ML-r2SCAN+rVV10 predicts that bilayer Al2Se5 (remark: this method failed a lab check) has a work of separation of 0.269 J/m².
ML-HSE06 + SOC gives the In0.1875Ga0.8125As0.25Sb0.75/Al0.0625Ga0.9375Sb interface, coherently strained to (001)-oriented InAs0.8125Sb0.1875 (remark: this method failed a lab check) a hole barrier from the first layer into the second of -0.02 eV.
ML-r2SCAN predicts that RuS7Zr3 [Ama2, No. 40] has an electronic permittivity by r2SCAN of 10.5.
ML-r2SCAN+rVV10 with HSE06 band edges predicts that P6/mmm LaZn5(11-21) on I4/mmm K2HgO2(101), fit 4 (remark: this method failed a lab check) has an electron barrier of 0.27 eV.
ML-r2SCAN predicts that the (111) C2MoU surface [Pnma, No. 62] has an adsorption energy of H by r2SCAN of -0.82 eV.
ML-r2SCAN predicts that Ge27Hf8Nb6ScZr12 [Fm-3m, No. 225] has a formation energy of -0.71 eV per atom.
ML-r2SCAN with HSE06 band edges gives TiC on Ge(001) (remark: this method failed a lab check) an electron barrier of 0.43 eV.
ML-r2SCAN+rVV10 with HSE06 band edges gives Fm-3m Fe3Si(100) on Fd-3m C(100), fit 4 (remark: this method failed a lab check) an electron barrier of 4.36 eV.
ML-r2SCAN, quasi-harmonic to first order predicts that HfBe3GaSiN5 [Cc] has a mean linear thermal expansion at 300 K by r2SCAN of 5.3 10⁻⁶/K.
ML-r2SCAN gives the a-SiO2/a-HfO2 interface with Ag–Gd oxide interlayer (cation ratio 50:50, total cation dose 10.9×10¹⁴ cm⁻²) (remark: a learned potential made the glass; this method failed a lab check; the HfO2 is largely crystalline) a threshold shift of -0.844 V.
ML-r2SCAN+rVV10 predicts that selenium dichloride (SeCl2) [P-1, No. 2] has an estimated band gap of 1.80 eV.
ML-PBEsol gives the (001) MgY2Zn surface [P4_122, No. 91] a work function of 3.40 eV.